Y₂TaMo₄Ga₃ [P4̄m2, #115] was studied in ML-r2SCAN meta-GGA, where its elastic constant C44 equals 55.9 GPa.

Within ML-r2SCAN meta-GGA, Sr₂Ag₃CuNb₄ [P4̄m2, #115] is found to have a CIE L* of 78.7.

C12H12N2O2S [P-1] was studied in ML-r2SCAN with spin–orbit coupling, where its coefficient α of the linear-in-k spin splitting in the conduction band equals 0.0000 eV Å.

Fr₂RbRhF₆ [Fm3̄m, #225] was studied in ML-r2SCAN meta-GGA, where its predicted minimum direct band gap with spin-orbit coupling equals 2.64 eV.

Within ML-r2SCAN shifted to the HSE06 gap, BaLuGe4N7 [P63mc] is found to have a direct optical absorption onset E_onset at 10 μm⁻¹ of 4.49 eV.

Within ML-r2SCAN+rVV10, amorphous Si39As27Hf19Al15 oxide (remark: a learned potential made the glass) is found to have a mean bond length ⟨d⟩ of 1.792 Å.

Within ML-r2SCAN+rVV10, Tl₂AgUS₄ [P2/m, #10] is found to have a volumetric mass density of 7.42 g cm⁻³.

Within ML-r2SCAN meta-GGA, ZrTi₂Nb₄Si₅Mo₄ [P1̄, #2] is found to have a maximum ρλ over the transport axes of 27.8 ×10⁻¹⁶ Ω m².

C₆H₈Ca₂F₆N₄ [C2/c, #15] was studied in ML-r2SCAN+rVV10, where its elastic constant C12 equals 29 GPa.

Within ML-r2SCAN meta-GGA, MnAu3Sn4 [P-3m1] is found to have a CIE L* of 87.5.

Rb₃Na₂Tl₄Se₆Br₂₁ [Imm2, #44] was studied in ML-r2SCAN+rVV10, where its hole effective mass along [001] equals 2.81 m₀.

ZrTi10Co7Ag2 [P4/mbm] was studied in ML-r2SCAN meta-GGA, where its ε_2 at 2 eV excluding the intraband (Drude) term equals 19.5.

HfZr₂Ni₄Sb₄ [I4̄2m, #121] was studied in ML-r2SCAN meta-GGA, where its cell volume per atom equals 19.9 A^3/atom.

V₁₅Ga₁₀Fe₁₃ [C2, #5] was studied in ML-r2SCAN meta-GGA, where its ε_2 at 5 eV excluding the intraband (Drude) term equals 9.0.

CsAl₃Te₅ [P2₁/c, #14] was studied in ML-r2SCAN+rVV10 and r2SCAN, where its electron Fröhlich coupling constant equals 1.65.

Within ML-r2SCAN+rVV10 and r2SCAN, BeScAlS₃Se [P1, #1] is found to have a hole-polaron binding energy E_b of 63 meV.

a Ni (111)/Mo₅Si₃ (101) stack was studied in ML-r2SCAN+rVV10 (remark: this method failed a lab check), where its Young contact angle θ_Y equals 41 deg.

Within ML-r2SCAN+rVV10, C13H12N4O2S2 [P-1] (at 300 K) is found to have a lattice thermal conductivity of a polycrystal with 100 nm grains of 1.45 W/m·K.

Within ML-r2SCAN meta-GGA, SrCuGe3 [I4mm] is found to have a minimum unscreened plasma frequency of 2.34 eV.

Ta6CuRu15O43 [I4/mmm] was studied in ML-r2SCAN meta-GGA, where its maximum local moment m_max equals 0.90 μB.

Within ML-r2SCAN meta-GGA, the (103) face of ZrTa₂C₃ [Immm, #71] is found to have a mean of the two principal surface stresses (tension positive) of 3.51 N/m.

Within ML-r2SCAN meta-GGA, NbWIr₆ [P4/mmm, #123] is found to have an electronic density of states N(E_F) with SO coupling of 0.402 per eV per atom.

Within ML-r2SCAN meta-GGA, Tl₂SeCl₂F₄ [I4/mmm, #139] is found to have a splitting between the lowest and second-lowest conduction bands of 0.64 eV.

Within ML-r2SCAN shifted to the HSE06 gap, Sr₇Ca₇ScZn₃N₁₇ [Pc, #7] is found to have a predicted absorption onset relative to the band gap of 0.126 eV.

Within ML-r2SCAN meta-GGA, OsRu₂Zn₂C [P4/mmm, #123] is found to have a bulk-to-shear modulus ratio of 1.96.

Within ML-r2SCAN meta-GGA, CrRh3Sr2 [P4/mmm] is found to have a cell volume per atom of 20.2 A^3/atom.

Co₆SiSb [P4/mmm, #123] was studied in ML-r2SCAN meta-GGA, where its largest sphere-integrated spin magnetisation equals 1.75 μB.

LiZrAlVAsRu2 [P-1] (at 300 K) was studied in ML-r2SCAN meta-GGA, where its lattice thermal diffusivity equals 3.14 mm²/s.

Ni₆AlSb [P4/mmm, #123] was studied in ML-r2SCAN meta-GGA, where its elastic constant C44 equals 117.8 GPa.

WAlGe [Fdd2, #43] was studied in ML-r2SCAN meta-GGA, where its volumetric mass density equals 10.6 g cm⁻³.

Within ML-r2SCAN meta-GGA, La₃Au₂Ge₉ [Immm, #71] is found to have a smallest eigenvalue of the unscreened plasma frequency tensor of 2.70 eV.

Ti4V2As2Ru3W [P31m] was studied in ML-r2SCAN meta-GGA, where its ε_2 at 1.5 eV excluding the intraband (Drude) term equals 34.5.